Estimates, from a fitted model

Columns: ML-estimated lattice thermal conductivity [W/(m K)]; ML-estimated enthalpy of formation [eV atom⁻¹]
Sr₀.₉₄Co₀.₇Fe₃.₃Sb₁₂.₀₈, 1.55, -0.19
Bi₂EuK₂, 0.73, -0.72
Ba₀.₅K₆Sr₁.₅P₅, 0.82, -0.72
Bi₂Mg₂Sr, 4.03, -0.68
ZrBi2S2, 1.41, -0.93
SnMo₅.₄W₀.₆S₈, 3.76, -0.71
EuNi₁.₉₂Pd₀.₀₈P₄, 5.3, -0.75
SiVTe3, 2.37, -0.39
CaP₂, 2.45, -0.87
Sb2AsSe, 0.84, -0.12
TiTeO, 5.00, -1.96
BCoSb, 13.5, -0.08
Ca2ZnAs2, 1.92, -1.04
SbTeO, 1.96, -0.77
Bi₁.₂Nd₀.₈₅Ni₄Sb₁₀.₈, 1.57, -0.30
Si₉Mg₅S₁₈ [P1̄], 6.9, -1.07
Cu₀.₅Na₄.₅InTe₄, 0.53, -0.86
Be₂YbSb₂, 6.5, -0.45
NdKSe₄, 1.48, -1.34
GeBi₃SbSe₇, 0.61, -0.31
AgTiS2, 1.32, -1.05
YbNi2Sb2, 2.95, -0.64
Eu0.816Ti0.144Fe4Sb11.94, 1.47, -0.20
SrKP, 1.79, -0.90
IrNi₃, 12.2, 0.01
Sr₂InCu, 1.85, -0.27
Cr₀.₃Mn₀.₇P, 11.8, -0.55
In0.5Ga0.5SbTe3, 0.478, -0.27
Hf₀.₇₂V₀.₂₈C, 26.2, -0.90
InRbSb₄, 0.84, -0.24
Sn6S5As, 1.00, -0.46
OsGa₂Te, 2.88, -0.25